Estimates for ideal, clean interfaces

ML-predicted r2SCAN+rVV10 predicts that face-centered cubic Ni(111)/tetragonal VNi3(001) has a work of separation per unit area of 5.37 J/m^2.
ML-predicted r2SCAN+rVV10 gives P63/mmc Ti3Al(0001) on P-3m1 BaMg2As2(0001) (remark: this method failed a lab check: work of separation) a work of separation per unit area of 1.59 J/m^2.
ML-predicted r2SCAN+rVV10 predicts that orthorhombic BaTiO3(010)/orthorhombic LaScO3(001) has a work of separation per unit area of 2.79 J/m^2.
ML-predicted r2SCAN+rVV10 predicts that tetragonal V8N(100)/tetragonal TiAlN2(110) [rock salt (100)] has a work of separation per unit area of 3.44 J/m^2.
ML-predicted r2SCAN+rVV10 gives P42/mnm SnO2(110) on F-43m NdPdBi(110) a work of separation per unit area of 1.92 J/m^2.
ML-predicted r2SCAN+rVV10 predicts that rhombohedral FeBO3(10-11)/tetragonal Pb2ZrTiO6(100) [perovskite (110)] has a work of separation per unit area of 1.39 J/m^2.
ML-predicted r2SCAN+rVV10 gives rhombohedral RbHoSe2(0001)/hexagonal GaS(0001) a work of separation per unit area of 0.2 J/m^2.
ML-predicted r2SCAN+rVV10 gives I4/m Zr5Te4(110) on Pnma Ba3GeO(010) (remark: this method failed a lab check: work of separation) a work of separation per unit area of 1.12 J/m^2.
ML-predicted r2SCAN+rVV10 predicts that fcc Au(111)/hexagonal LaGa2(10-11) has a work of separation per unit area of 2.26 J/m^2.
ML-predicted r2SCAN+rVV10 predicts that cubic CsAu(110)/cubic LaAlO3(110) has a work of separation per unit area of 0.57 J/m^2.
ML-predicted r2SCAN+rVV10 predicts that P63/mmc Mg(0001) on Fm-3m LiBr(110) (remark: this method failed a lab check: work of separation) has a work of separation per unit area of 0.21 J/m^2.
ML-predicted r2SCAN+rVV10 predicts that Pnma HfSi(110) on Fm-3m KCl(110) (remark: this method failed a lab check: work of separation) has a work of separation per unit area of 0.56 J/m^2.
ML-predicted r2SCAN+rVV10 gives hexagonal Ta4AlC3(0001)/perovskite NdRhO3(100) (remark: this method failed a lab check: work of separation) a work of separation per unit area of 5.06 J/m^2.
ML-predicted r2SCAN+rVV10 gives Fm-3m AcH2(110) on P-3m1 Mg3Nb6O11(0001) (remark: this method failed a lab check: work of separation) a work of separation per unit area of 1.76 J/m^2.
ML-predicted r2SCAN+rVV10 predicts that cubic NdB6(111)/cubic YbHg(111) has a work of separation per unit area of 1.6 J/m^2.
ML-predicted r2SCAN+rVV10 gives P63/mmc Zr(0001) on C2/c Ta2O5(100) (remark: this method failed a lab check: work of separation) a work of separation per unit area of 3.15 J/m^2.
ML-predicted r2SCAN+rVV10 predicts that Co(0001) on LaPO4(001) (monazite type) (remark: this method failed a lab check: a work of adhesion's change between two substrates) has an interface separation energy of 0.83 J/m^2.
ML-predicted r2SCAN+rVV10 predicts that cubic LaPb3(110)/orthorhombic K2PtS2(001) (remark: this method failed a lab check: work of separation) has a work of separation per unit area of 0.6 J/m^2.
ML-predicted r2SCAN+rVV10 predicts that α-Al(111)/fcc Ac(110) has a work of separation per unit area of 1.67 J/m^2.
ML-predicted r2SCAN+rVV10 gives tetragonal CuAl2(211)/rock-salt HgPo(110) a work of separation per unit area of 1.38 J/m^2.
ML-predicted r2SCAN+rVV10 predicts that Zr(0001) on NiGe(011) (MnP structure) (remark: this method has passed no lab check, and failed one on pairs that react) has an interface separation energy of 3.75 J/m^2.
ML-predicted r2SCAN+rVV10 gives rhombohedral Ni3S2(21-31)/cubic Laves phase HfMo2(111) a work of separation per unit area of 3.54 J/m^2.
ML-predicted r2SCAN+rVV10 predicts that cubic TiPtGe(110)/tetragonal AgLaOS(001) has a work of separation per unit area of 2.26 J/m^2.
ML-predicted r2SCAN+rVV10 gives Ru(0001) on B-ended MgB2(10−14) (aluminium diboride type) (remark: this method has passed no lab check, and failed one on pairs that react) an interface separation energy of 3.71 J/m^2.